Estimates, from a fitted model

For each compound: ML-estimated thermal conductivity k [W/(cm K)]; ML-estimated volume per atom [Å³ per atom]; ML-estimated Debye temperature Θ_D [K]
FeZr$_{2}$O$_{5}$ = 0.037 12.56 500
Zn$_{3}$Si$_{3}$Te$_{3}$As$_{8}$ = 0.024 23.6 270
HoSc$_{4}$Hg$_{2}$Sb$_{2}$Bi$_{2}$ = 0.070 24.6 220
Ba3NdPN2 = 0.010 26.8 210
CsYW$_{2}$O$_{8}$ = 0.025 14.11 300
KPrGeS4 (P21) = 0.011 26.0 220
Ga$_{2}$CdTeSe$_{3}$ = 0.015 26.9 210
Cu$_{3}$NbS$_{3.92}$Se$_{0.08}$ = 0.038 20.4 290
ZnSnP$_{0.4}$As$_{1.6}$ = 0.027 24.5 290
Bi<sub>3</sub>Ir = 0.023 27.7 150
Mn$_{0.8}$Cd$_{0.2}$O = 0.049 11.56 430
Cr$_{4}$CdSb$_{4}$Te (R3m) = 0.030 23.5 210
PtTmSb = 0.030 22.7 260
K$_{6}$Lu$_{3}$Mo$_{6}$O$_{28}$V = 0.015 16.82 290
V$_{4}$SiTe$_{4}$ = 0.018 21.7 240
Zr$_{0.25}$Hf$_{0.75}$Se$_{3}$ = 0.020 23.6 210
Yb3Bi4Pd3 = 0.040 23.8 160
SnMgAs$_{2}$ = 0.056 27.1 270
TlYO2 = 0.021 16.89 280
SnGeTe3 = 0.012 31.0 150
BiK = 0.042 39.1 130
Ba6Mg6GaAs3P6 = 0.013 26.9 290
CeP$_{2}$BrO$_{9}$ (Pbcm) = 0.031 15.07 320
SrBaSb = 0.010 39.6 180
Sr3In3Ga8As13 = 0.018 24.4 260
Er2Yb2Lu2Ti6O21 = 0.020 11.55 510
AlNa$_{3}$O$_{3}$ = 0.030 13.13 500
NdPSe$_{3}$ = 0.011 25.0 220
RbSe (Immm) = 0.009 40.0 150
IrN$_{3}$ = 0.56 9.95 470
Cu$_{0.75}$Ag$_{0.2}$InSe$_{0.01}$Te$_{1.99}$ = 0.019 30.3 190